Estimated by a model fitted to DFT

* cubic Ti2C (110)/orthorhombic SrN6 (011) interface: estimated r2SCAN+rVV10 (remark: this method failed a lab check: work of separation) interfacial work of separation 3.2 J/m^2